Ba2SrSeS6 exhibits an ML-estimated bulk modulus B of 27.1 GPa.
LaBiTe2O0.84F0.16 (space group P4/nmm) exhibits an ML-estimated lattice constant c of 13.9 ångströms.
Ge0.29Sn0.71Te exhibits an ML-estimated bandgap of 0.55 eV.
BaCuCO3Cl2 [Pbcm] exhibits an ML-estimated refractive index of 1.78.
GeLi2 exhibits an ML-estimated formation energy of -0.32 eV/atom.
Ag2CsC5O4 exhibits an ML-estimated volume per atom of 14.12 Å³/atom.
Co0.85Pt0.15Br2 exhibits an ML-estimated bandgap of 2.47 eV.
Cd2Si exhibits an ML-estimated bulk modulus B of 62 GPa.
Al5V4 exhibits an ML-estimated melting point of 1829 K.
Ga0.796In0.204As0.2Sb0.8 exhibits an ML-estimated bandgap of 0.45 eV.
Sc2Yb exhibits an ML-estimated melting point of 1144 K.
CoBS3 exhibits an ML-estimated bandgap of 1.91 eV.
cesium ozonide (CsO3) exhibits an ML-estimated highest phonon frequency of 1172 cm^-1.
R-3m Nb2.3Co10.7 exhibits an ML-estimated elastic constant C44 of 82 gigapascals.
Na0.031Zn0.969O exhibits an ML-estimated bulk modulus B of 134 GPa.
La0.43Sr0.57B6 exhibits an ML-estimated photoelectric work function of 2.84 eV.